Machine-learning estimates (not first-principles results)

Q: What does ML-DFT-r2SCAN give for Au<sub>5</sub>SiSb (#123)?
A: The lowest Drude plasma frequency is 5.10 eV.

Q: What does ML-DFT-r2SCAN give for Sc<sub>4</sub>CaP<sub>5</sub> (#139)?
A: The lowest Drude plasma frequency is 2.48 eV.

Q: What does ML-DFT-r2SCAN give for Nb<sub>6</sub>Ga<sub>5</sub>Ge<sub>5</sub> (#98)?
A: The lowest Drude plasma frequency is 2.20 eV.

Q: What does ML-DFT-r2SCAN give for Hf<sub>6</sub>MoIn<sub>5</sub> (#65)?
A: The lowest Drude plasma frequency is 2.41 eV.

Task: estimate the ML-DFT-r2SCAN result for InAl2 (Fddd).
Answer: lowest Drude plasma frequency 9.07 eV

Q: What does ML-DFT-r2SCAN give for Y<sub>6</sub>AsN<sub>2</sub>Te<sub>2</sub> (#1)?
A: The lowest Drude plasma frequency is 1.40 eV.

Q: What does ML-r2SCAN+rVV10 give for Rb<sub>3</sub>Th<sub>2</sub>Se<sub>4</sub> (#15)?
A: The lowest Drude plasma frequency is 0.55 eV.

Q: What does ML-DFT-r2SCAN give for YMg<sub>14</sub>Zr (#187)?
A: The lowest Drude plasma frequency is 2.93 eV.

Q: What does ML-r2SCAN+rVV10 give for Tl<sub>2</sub>Cr<sub>2</sub>Te<sub>6</sub>As<sub>3</sub> (#8)?
A: The lowest Drude plasma frequency is 0.67 eV.

Task: estimate the ML-DFT-r2SCAN result for Sc<sub>2</sub>MgSn (#25).
Answer: lowest Drude plasma frequency 2.38 eV

Q: What does ML-DFT-r2SCAN give for PrZn2Sb2 (P4/nmm)?
A: The lowest Drude plasma frequency is 1.51 eV.

Q: What does ML-DFT-r2SCAN give for TiCr<sub>7</sub>Ga<sub>16</sub>Co<sub>32</sub>Sn<sub>8</sub> (#71)?
A: The lowest Drude plasma frequency is 1.60 eV.

Q: What does ML-DFT-r2SCAN give for Y<sub>18</sub>Te<sub>9</sub>Pt<sub>7</sub>S<sub>4</sub> (#155)?
A: The lowest Drude plasma frequency is 1.17 eV.

Task: estimate the ML-DFT-r2SCAN result for PtAgZn2 (P4/mmm).
Answer: lowest Drude plasma frequency 7.01 eV

Task: estimate the ML-r2SCAN+rVV10 result for BaSr<sub>2</sub>Sb<sub>3</sub>As<sub>2</sub>S (#186).
Answer: lowest Drude plasma frequency 0.63 eV

Task: estimate the ML-DFT-r2SCAN result for Zr<sub>2</sub>RuInAl (#44).
Answer: lowest Drude plasma frequency 3.01 eV

Task: estimate the ML-DFT-r2SCAN result for CaAl<sub>2</sub>Sn<sub>2</sub> (#164).
Answer: lowest Drude plasma frequency 1.48 eV

Q: What does ML-DFT-r2SCAN give for Sc6P2SeS3 (C2/m)?
A: The lowest Drude plasma frequency is 3.32 eV.

Q: What does ML-DFT-r2SCAN give for MoAg<sub>2</sub>Rh (#63)?
A: The lowest Drude plasma frequency is 3.09 eV.

Task: estimate the ML-DFT-r2SCAN result for La<sub>6</sub>IrAu<sub>2</sub>N (#14).
Answer: lowest Drude plasma frequency 1.61 eV

Q: What does ML-DFT-r2SCAN give for U2IrIn8 (P4/mmm)?
A: The lowest Drude plasma frequency is 2.07 eV.

Q: What does ML-r2SCAN+U give for Cr<sub>2</sub>(PO<sub>4</sub>)<sub>3</sub> (#167)?
A: The lowest Drude plasma frequency is 0.65 eV.

Q: What does ML-DFT-r2SCAN give for Fe2Ag8Ga (C2/m)?
A: The lowest Drude plasma frequency is 4.69 eV.

Q: What does ML-DFT-r2SCAN give for Hf3NiIr2PdAl2 (Amm2)?
A: The lowest Drude plasma frequency is 1.93 eV.